Machine-learning estimates, not calculations

P substituting for Si paired with Zr on the C site in 4H-SiC was studied in estimated HSE06, where its binding energy for all-neutral constituents equals 0.89 eV.

Within estimated HSE06, substitutional Ge on the Ga site immediately neighbouring the Cu interstitial in wurtzite GaN is found to have a binding energy at E_F = mid-gap of -0.41 eV.

Within ML-predicted HSE06, the Y-on-Al substitution and interstitial Cr side by side in rhombohedral perovskite LaAlO3 is found to have a binding energy (positive if they attract) (Fermi level at the conduction band's bottom) of 0.37 eV.

Within estimated HSE06, Na on Mo's site next to Ta on Mo's site in 2H-MoS2 in P63/mmc is found to have a neutral complex dissociation energy of 0.36 eV.

A complex of interstitial Li and a Li interstitial in α-quartz SiO2 in P3221 was studied in ML-estimated HSE06, where its pair binding energy at total charge +2 equals -1.17 eV.

Within ML-HSE06, F replacing an O atom paired with Se substituting for O in bixbyite In2O3 in Ia-3 is found to have a fixed-charge binding energy (q = +3) of -0.45 eV.

A complex of a Cl interstitial and an extra, interstitial Cr atom in zinc-blende GaP in F-43m was studied in surrogate HSE06, where its charge-conserving binding energy for Cl_i(+1) + Cr_i(+1) → Cl_i–Cr_i(+2) equals 0.24 eV.

Within estimated HSE06, Zr substituting for Y beside Cd replacing an Y atom in bixbyite Y2O3 is found to have a binding energy for all-neutral constituents of 4.59 eV.

Within ML-predicted HSE06, a single La atom replacing B adjacent to the Y-on-B substitution in h-BN in P63/mmc is found to have a complex binding energy for total charge +2 of 1.17 eV.

An interstitial Fe atom next to the O_C substitutional defect in cubic diamond (C) was studied in ML-predicted HSE06, where its binding energy of the -1 complex equals 4.92 eV.

The nearest-neighbour configuration of substitutional Si on the O site and the F interstitial in monoclinic HfO2 in P21/c was studied in surrogate HSE06, where its energy gain upon Si_O(+4) + F_i(-1) → Si_O–F_i(+3) equals 2.54 eV.

Within ML-predicted HSE06, a complex of a single Li interstitial and a single Li interstitial at nearest-neighbour separation in theta-Al2O3 in C2/m is found to have a binding energy, neutral complex from neutral partners of 1.87 eV.

Substitutional Mn on the Al site as a nearest neighbour of Mn at a site normally held by Al in 2H-AlN was studied in surrogate HSE06, where its binding energy with the Fermi level at the conduction band's bottom equals -0.32 eV.

Within ML-predicted HSE06, a complex of a cobalt interstitial and a lithium interstitial in diamond cubic Si in Fd-3m is found to have a binding energy with the Fermi level at mid-gap of -0.28 eV.

Zr on Zn's site next to interstitial Fe in wurtzite ZnO was studied in surrogate HSE06, where its charge-neutral pair binding energy equals 0.08 eV.

One Fe atom in an interstitial position with one Cl atom in place of a host O atom as its nearest neighbour in hafnon, HfSiO4 was studied in estimated HSE06, where its binding energy for all-neutral constituents equals 0.77 eV.